Within ML-r²SCAN+rVV10, monolayer ZrNCl on Co(0001) is found to have a Wad (unrelaxed) of 0.3 J/m².
Within ML-r²SCAN, the (10-17) surface of NaLa2Si2SBr [R3m] is found to have a WF of 2.9 eV.
Within ML-r²SCAN, radium actinium bismuth oxide (Ra2AcBiO6) [R-3, rhombohedral] is found to have a static dielectric constant κ of 25.
K2WBr2Cl4 [I4/m, tetragonal] was studied in ML-HSE06, where its predicted band-gap energy equals 1.5 eV.
cubic lutetium titanate (100) grown on cubic barium stannate (100) was studied in ML-r²SCAN+rVV10 with HSE06 band edges, where its valence band offset of Lu2Ti2O7 with respect to BaSnO3 equals 0.1 eV.
The (100) surface plane of bismuth platinum sulfide (BiPtS) [P2_13, cubic] was studied in ML-RPBE, where its E_ads(N) from RPBE equals 2.0 eV.
Within ML-r²SCAN, Li3Ga7Ge6N16 [P6_3, hexagonal] is found to have a ΔHf of -0.5 eV per atom.
The (100) surface plane of lanthanum scandium niobium nitride (LaScNb6N12) [C2, monoclinic] was studied in ML-r²SCAN, where its VBM depth below vacuum equals 4.6 eV.
Within ML-r²SCAN+rVV10, amorphous Se54Ca37P9 oxide (remark: a learned potential made the glass) is found to have a density ρ of 3.8 g/cm^3.
Cs2Rb21Fe7Se3S21 [Cmce, orthorhombic] was studied in ML-r²SCAN+rVV10 (remark: without LO-TO splitting), where its highest phonon wavenumber at q = 0 (without LO–TO splitting) equals 428 1/cm.
Pb(001) on SrSnO3(001) (orthorhombic perovskite structure) was studied in ML-r²SCAN+rVV10 (remark: this method failed a lab check), where its reversible work per unit area to separate the interface into two free surfaces equals 0.7 J/m².
The (0001) surface of LaSi2 [P6/mmm] was studied in an ML model of the study of adsorption in HSE06+D4 (starting from r²SCAN+rVV10's structures), where its HSE06-D4 Ead of S equals -2.0 eV.
Within ML-r²SCAN+rVV10 with HSE06 band edges, cubic xenon(111) grown on cubic indium phosphide (110) is found to have a valence band offset of Xe with respect to InP of -2.9 eV.
Within ML-r²SCAN+rVV10, cubic lanthanum hafnate (110) with a cubic vanadium nitride (100) overlayer, coincidence cell 2 (remark: this method failed a lab check) is found to have a work per unit area to separate the interface into two free surfaces of 0.9 J/m².
Within ML-r²SCAN, the (331) surface plane of zirconium carbide (ZrC) [Fm-3m, cubic] is found to have a WF of 3.3 eV.
Within ML-r²SCAN, Ba5Dy8Ni4O21 [I4/m] is found to have a ΔHf of -3.1 eV per atom.
Within ML-r²SCAN+rVV10, the (201) surface plane of iridium selenide (IrSe2) [Pa-3, cubic] is found to have a surface energy σ of 0.9 J/m².
Sr2CrSbO6 [Fm-3m, cubic] was studied in ML-r²SCAN+U, where its shear modulus G equals 109 GPa.
Within ML-r²SCAN+rVV10, amorphous W51Sr39Cu10 oxynitride with 14% N (remark: a learned potential made the glass) is found to have a modulus of elasticity in tension of 48 GPa.
Within ML-r²SCAN, the (102) surface plane of cadmium mercury sulfide (CdHgS2) [I-42d, tetragonal] is found to have a VBM depth below vacuum of 6.0 eV.
Within ML-r²SCAN with HSE06's shift, amorphous Si49Ge16S35 (remark: a learned potential made the glass; this method failed a lab check) is found to have a predicted Tauc bandgap Eg of 1.4 eV.
magnesium titanium nitride (MgTiN2) [Pna2_1, orthorhombic] was studied in ML-r²SCAN (remark: without LO-TO splitting), where its highest phonon wavenumber at q = 0 (without LO–TO splitting) equals 785 1/cm.
Within ML-r²SCAN with HSE06's shift, amorphous Si80Zn20 oxide (remark: a learned potential made the glass; this method failed a lab check) is found to have a predicted Tauc bandgap Eg of 5.2 eV.
strontium nickel palladium oxide (SrNiPdO4) [Imma, orthorhombic] was studied in ML-HSE06, where its predicted band-gap energy equals 1.7 eV.